| crystal | symmetry | system | method | remark | result |
|---|---|---|---|---|---|
| ZrCo₂GaAl₄ | I4/mmm | - | ML-r²SCAN | - | reflectivity for light of wavelength 450 nm 44.5 % |
| Ta₃HfZr₂N₆ | C2/m | - | ML-r²SCAN | - | smallest principal Drude plasma energy ħω_p 6.43 eV |
| K9Cu3Pd2F27 | Amm2 | - | ML-r²SCAN | - | V/N 14.9 Å³/atom |
| AlAuBi | P4/nmm | - | ML-r²SCAN | - | ε2 at 3 eV excluding the intraband (Drude) term 13.1 |
| KNiScCl₆ | P-31c | - | ML-r²SCAN | - | r2SCAN band gap before spin-orbit correction 3.11 eV |
| rubidium hexabromoplatinate(IV) | Fm-3m | (110)-oriented surface, from the bulk band edges | ML-r²SCAN+rVV10 | - | electron affinity 5.56 eV |
| Na3FeS3 | P21/c | at 300 K | ML-r²SCAN | - | off-diagonal contribution to lattice thermal conductivity in percent 35.5 |
| manganese bismuth selenide(31-2) | C2/m | - | ML-r²SCAN+rVV10 | - | estimated surface gap 0.91 eV |
| RhAg₂Mg₈ | P2₁/m | - | ML-r²SCAN | - | smallest principal Drude plasma energy ħω_p 4.81 eV |
| TlAl₇Cr₇SnSb₈N₄₈ | P1 | - | ML-r²SCAN+U | - | V/N 12.1 Å³/atom |
| Sc₁₈Mo₂SO₃₆ | P-3 | - | ML-r²SCANh | - | V/N 11.0 Å³/atom |
| GdTb3O6 | P21/c | - | ML-r²SCAN | 4f moments left out | energy change from FM to the most stable non-FM ordering -1 meV per magnetic atom |